Surrogate-model predictions

With ML-estimated r2SCAN+rVV10, we obtain for pyrochlore bismuth ruthenate (111) deposited on rhombohedral HgIn (10$\bar{1}$4) an ideal work of separation of 1.4 J/m^2. Calculations on C40 tantalum digermanide (0001) deposited on rhombohedral zinc metagermanate (0001) with ML-estimated r2SCAN+rVV10 (remark: this method failed a lab check: work of separation) yield an ideal work of separation of 1.4 J/m^2. With ML-estimated r2SCAN+rVV10, we obtain for cubic TmAu (110) deposited on orthorhombic yttrium fluoride (010) (remark: this method failed a lab check: work of separation) an ideal work of separation of 0.9 J/m^2. Calculations on monoclinic tantalum triselenide (10$\bar{2}$) deposited on fcc lead (110) with ML-estimated r2SCAN+rVV10 yield an ideal work of separation of 0.7 J/m^2. Calculations on tetragonal HfSiS (001) deposited on cubic cadmium fluoride (110) with ML-estimated r2SCAN+rVV10 (remark: this method failed a lab check: work of separation) yield an ideal work of separation of 0.8 J/m^2. Calculations on the interface between iridium (001) and lanthanum phosphate (001) with ML-estimated r2SCAN+rVV10 (remark: this method failed a lab check: a work of adhesion's change between two substrates) yield an ideal work of separation of 0.9 J/m^2. Calculations on orthorhombic barium zinc oxysulfide (110) deposited on trigonal SrMg$_{2}$Sb$_{2}$ (10$\bar{1}$1) with ML-estimated r2SCAN+rVV10 yield an ideal work of separation of 1.2 J/m^2. With ML-estimated r2SCAN+rVV10, we obtain for monoclinic Ga$_{4}$GeO$_{8}$ (20$\bar{1}$) deposited on silicon carbide (110) [F$\bar{4}$3m] an ideal work of separation of 1.6 J/m^2. Calculations on C40 niobium digermanide (0001) deposited on L12 CuAu$_{3}$ (111) with ML-estimated r2SCAN+rVV10 yield an ideal work of separation of 2.5 J/m^2. Calculations on hexagonal LiPd (10$\bar{1}$1) deposited on titanium disilicide (010) [Fddd] with ML-estimated r2SCAN+rVV10 yield an ideal work of separation of 2.7 J/m^2. Calculations on rhombohedral Ti$_{8}$C$_{5}$ (01$\bar{1}$5) deposited on hexagonal titanium (10$\bar{1}$1) with ML-estimated r2SCAN+rVV10 yield an ideal work of separation of 4.4 J/m^2. With ML-estimated r2SCAN+rVV10, we obtain for fcc rhodium (100) deposited on cubic PdCu$_{3}$ (111) an ideal work of separation of 4 J/m^2. Calculations on I41md NbAs(001) on Pnnm RuP2(010) with ML-estimated r2SCAN+rVV10 (remark: this method failed a lab check: work of separation) yield an ideal work of separation of 3.9 J/m^2. With ML-estimated r2SCAN+rVV10, we obtain for CsCl-type thorium monotelluride (111) deposited on tetragonal copper gallium sulfide (103) (remark: this method failed a lab check: work of separation) an ideal work of separation of 2.8 J/m^2. With ML-estimated r2SCAN+rVV10, we obtain for orthorhombic IrGe (001) deposited on monoclinic strontium dialuminate (100) (remark: this method failed a lab check: work of separation) an ideal work of separation of 0.8 J/m^2. With ML-estimated r2SCAN+rVV10, we obtain for P-6m2 WC(11-20) on P63/mmc Ti2GaN(0001) an ideal work of separation of 5.2 J/m^2.